Estimates for ideal, clean interfaces

When C2/m TaTe2(20-1) on Pm-3m PrHg(111) is calculated with ML-estimated r2SCAN+rVV10, the interface separation energy is 1.4 J/m².

We ran ML-estimated r2SCAN+rVV10 on a film of cubic LaSb(100) on orthorhombic Hf₃AlN(001) and found that its interface separation energy is 1.7 J/m².